Estimates, from a fitted model

Columns: ML-estimated highest zone-center phonon frequency [cm⁻¹]; ML-estimated shear modulus μ [GPa]; ML-estimated thermal conductivity [W/(m K)]; ML-estimated linear thermal expansion coefficient [ppm/°C]; ML-estimated polycrystalline Young's modulus [GPa]
Hf1 Pd1 S4 410 24.5 13 8.5 61
tetragonal Au1 C2 Mn1 (P4/mmm) 1500 46.4 14 10.4 117
Sr2Fe0.7Ni0.3TeO6 760 61 2.9 10.1 156
NiSb3 230 39.8 21 11.8 105
Co1 N2 S2 Tc1 800 46.4 10 10.8 116
Ba2 F14 Hf1 K2 Zr1 580 20.3 1.2 21.6 51
Dy3 Fe5 Ho2 Ir2 O19 720 66 3.1 7.0 178
KF0.36Br0.64 180 10.3 2.1 37.5 25.7